# ML estimates

We ran ML-r2SCAN with HSE06 band edges on Cl on O's site in YScO2(O2) (space group Cm) (remark: further charges may be stable) and found that its ε(0/−1) − E_v is 2.45 eV.
When the Al(Si) defect in Ba₅Si₂N₆ (space group P2₁2₁2₁) is calculated with ML-r2SCAN with HSE06 band edges (remark: further charges may be stable), the ε(0/−1) − E_v is 0.63 eV.
When N on O's site in RbTmO2 (space group R-3m) is calculated with ML-HSE06 (remark: further charges may be stable; 4f levels left out), the ε(0/−1) − E_v is 2.43 eV.
When the Ge(S) defect in K₂Mg₅GeS₈ (space group Pnma) is calculated with ML-r2SCAN with HSE06 band edges (remark: further charges may be stable), the ε(0/−1) − E_v is 2.42 eV.